Estimates, from a fitted model

# ML-estimated Young's modulus [GPa]; ML-estimated thermal conductivity [W/(m K)]
La1.67Ba1.33Cu3O7.1 | 161 5.1
F-43m SZnSb | 64 2.7
Pb0.6Ba0.4O1.968 | 114 2.2
Ta0.4Fe0.6 | 272 7.7
Si0.95Ge0.05O2 | 92 4.7
W0.33Cu0.45C0.0088Al0.2112 | 238 17
zirconium monogermanide (ZrGe) | 192 16
Ti0.71Zr0.29B2 | 554 100
BaK2Si4 | 34.8 1.4
Li3Tb3EuTeF18 | 78 1.8
HfZrMo3W4C9 | 453 19
Mn0.82Fe0.18O | 138 4.4
Pnma LiTiCoO4 | 173 3.2
Si2Ru | 274 17
Pmn21 Sr1.9Eu0.1Si5N8 | 237 8
Pmmm DyMg2Cu3O7 | 178 3.6